Estimated by a model fitted to DFT

{"formula": "Fm-3m Co2MnSi(111) on a Pmmn Cu3Sn(001) substrate", "xc": "estimated r2SCAN+rVV10", "ideal work of separation [J m-2]": 3.2}
{"formula": "P63/mmc Pt2B(0001) on a Cmcm ZrSi2(010) substrate", "xc": "estimated r2SCAN+rVV10", "ideal work of separation [J m-2]": 4.1}
{"formula": "I41md NbP(101) on Cmcm NbB(010)", "xc": "estimated r2SCAN+rVV10", "ideal work of separation [J m-2]": 4.3}
{"formula": "P63/mmc AuSn(10-10) on a R-3m KSmS2(10-14) substrate", "xc": "estimated r2SCAN+rVV10", "remark": "this method failed a lab check: work of separation", "ideal work of separation [J m-2]": 0.7}